Surrogate-model predictions

With estimated r2SCAN, we obtain for the Ta interstitial in the +2 charge state in Ge (diamond-cubic) a migration barrier of 1.64 eV.
With ML-predicted r2SCAN, we obtain for interstitial Fe atoms carrying total charge +2 in hafnon, HfSiO4 a hopping barrier for long-range diffusion of 0.51 eV.
Calculations on Te hopping via vacancies in Ga2O3 (space group C2/m) (β-phase, on O's site, paired with a vacancy of O, charge +2) with ML-r2SCAN yield a migration barrier of 2.77 eV.
With ML-estimated HSE06, we obtain for the B interstitial in charge state 0 in C (space group Fd-3m) (diamond-cubic) a migration barrier of 1.35 eV.
With ML-estimated HSE06, we obtain for Ti_int in charge state +3 in CdTe (zinc-blende) a rate-limiting migration barrier of 1.21 eV.
With ML-HSE06, we obtain for vacancy-mediated phosphorus diffusion in TiO2 (space group I41/amd) (anatase, on O's site, paired with a vacancy of O, charge +1) a migration barrier of 2.14 eV.
Calculations on Ga hopping via vacancies in ZrO2 (space group P21/c) (monoclinic, on O's site, paired with a vacancy of O, charge -1) with estimated r2SCAN yield a migration enthalpy of 2.87 eV.
With ML-r2SCAN, we obtain for the Cl_O–V_O complex in the +3 charge state in Y2O3 (bixbyite) a kinetic barrier to long-range diffusion of 1.81 eV.
With ML-predicted HSE06, we obtain for Mg on C moving with a neighbouring V_C in charge state -1 in 4H-SiC a migration energy of 4.33 eV.
Calculations on the interstitial P atom in charge state 0 in SiGe (space group F-43m) (ordered zinc-blende) with surrogate r2SCAN yield a migration energy of 0.76 eV.
Calculations on interstitial W diffusion in AlAs (space group F-43m) (zinc-blende, charge 0) with estimated HSE06 yield a migration energy of 1.77 eV.
Calculations on the interstitial H atom in the -1 charge state in SiO2 (space group P3221) (α-quartz) with ML-predicted r2SCAN yield a long-range migration barrier of 0.7 eV.